Output of a DFT surrogate for known or invented materials

an ML model of a dielectric-dependent hybrid with spin–orbit coupling run on La0.5Y0.5ScO3/Sr0.5Ca0.5Sn0.25Ti0.75O3 heterojunction, pseudomorphic on SrZrO3(001) (remark: this method failed a lab check) finished: Ec(Sr0.5Ca0.5Sn0.25Ti0.75O3) - Ec(La0.5Y0.5ScO3) = -2.43 eV
an ML model of a dielectric-dependent hybrid with spin–orbit coupling run on SrGeO3/Ba0.5Ca0.5ZrO3 heterojunction, pseudomorphic on Ba0.5Pb0.5Sn0.5Ti0.5O3(001) (remark: this method failed a lab check) finished: Ec(Ba0.5Ca0.5ZrO3) - Ec(SrGeO3) = 2.91 eV
an ML model of a dielectric-dependent hybrid with spin–orbit coupling run on KNbO3/AgNbO3 heterojunction, pseudomorphic on SrHfO3(001) (remark: this method failed a lab check) finished: Ec(AgNbO3) - Ec(KNbO3) = -0.02 eV
an ML model of a dielectric-dependent hybrid with spin–orbit coupling run on β-Ga2O3/β-AlGaO3 heterojunction, pseudomorphic on β-AlIn0.5Ga0.5O3(001) (remark: this method failed a lab check) finished: Ec(β-AlGaO3) - Ec(β-Ga2O3) = 0.88 eV
an ML model of a dielectric-dependent hybrid with spin–orbit coupling run on PbZr0.75Sn0.25O3/SrZrO3 heterojunction, pseudomorphic on Ca0.5Pb0.5Hf0.25Sn0.75O3(001) (remark: this method failed a lab check) finished: Ec(SrZrO3) - Ec(PbZr0.75Sn0.25O3) = 1.40 eV
an ML model of a dielectric-dependent hybrid with spin–orbit coupling run on LaGa0.5Y0.5O3/KTa0.75Nb0.25O3 heterojunction, pseudomorphic on SrHfO3(001) (remark: this method failed a lab check) finished: Ec(KTa0.75Nb0.25O3) - Ec(LaGa0.5Y0.5O3) = -3.19 eV
an ML model of a dielectric-dependent hybrid with spin–orbit coupling run on YGa0.75Sc0.25O3/LaAl0.75Ga0.25O3 heterojunction, pseudomorphic on YGa0.75Sc0.25O3(001) (remark: this method failed a lab check) finished: Ec(LaAl0.75Ga0.25O3) - Ec(YGa0.75Sc0.25O3) = -0.69 eV
an ML model of a dielectric-dependent hybrid with spin–orbit coupling run on La0.5Bi0.5Ga0.5Y0.5O3/PbZrO3 heterojunction, pseudomorphic on YLuO3(001) (remark: this method failed a lab check) finished: Ec(PbZrO3) - Ec(La0.5Bi0.5Ga0.5Y0.5O3) = -0.35 eV